Estimates, from a fitted model

# ML-estimated c-axis lattice constant [Å]
Br₆In₂Se (P4/mnc, #128) is 12.9
Ag₃Ir(CN)₆ (P3̄1m, #162) is 6.6
I4/mmm K0.95Ni1.7Pt0.3Se2 is 13.7
NdB₂Ru₂Ni (I4/mmm, #139) is 5.5
I41/amd YAl0.5Ge1.5 is 12.4
Mg₀.₉₂Fe₀.₀₈B₂ (P6/mmm, #191) is 3.68
Er₂FeGe₂Rh₄ (I4/mmm, #139) is 5.4
LuCsO₂ (R3̄m, #166) is 19.7